ML-HSE06 predicts that a-Ge32As29Te23Se16 (at.%) (remark: a learned potential made the glass) has a predicted bandgap energy with band tails omitted of 1.48 eV.

ML-HSE06 predicts that a-Si13As33Sb16Te38 (at.%) (remark: a learned potential made the glass) has a predicted bandgap energy with band tails omitted of 1.46 eV.

ML-HSE06 predicts that a-Ge0.84Sc0.16O1.19N0.49 (remark: a learned potential made the glass) has a predicted gap with tail states of 3.66 eV.

ML-r2SCAN predicts that a-SiO2–K2O (96.9 mol% SiO2, 3.1 mol% K2O) (remark: a learned potential made the glass) has a predicted gap with tail states of 4.82 eV.

ML-HSE06 predicts that a-Ga37Si12Te33Se18 (at.%) (remark: a learned potential made the glass) has a predicted bandgap energy with band tails omitted of 2.02 eV.

ML-r2SCAN gives amorphous Se96Sc4 oxynitride with 8% N (remark: a learned potential made the glass) a predicted gap with tail states of 2.74 eV.

ML-r2SCAN+D3 gives a-Ga8Ge29Sb16Se47 (at.%) (remark: a learned potential made the glass) a predicted bandgap energy with band tails omitted of 1.35 eV.

ML-r2SCAN+D3 predicts that a-Ge23Si24S53 (at.%) (remark: a learned potential made the glass) has a predicted bandgap energy with band tails omitted of 2.05 eV.

ML-HSE06 gives a-As50Ga30S20 (remark: a learned potential made the glass) a predicted bandgap energy with band tails omitted of 2.07 eV.

ML-r2SCAN gives a-SiO2–Y2O3 (93.6 mol% SiO2, 6.4 mol% Y2O3) (remark: a learned potential made the glass) a predicted gap with tail states of 4.96 eV.

ML-r2SCAN+D3 predicts that amorphous Ga28As12Te60 (remark: a learned potential made the glass) has a predicted bandgap energy with band tails omitted of 1.14 eV.

ML-r2SCAN predicts that amorphous Al61Si24La15 oxide (remark: a learned potential made the glass) has a predicted gap with tail states of 4.25 eV.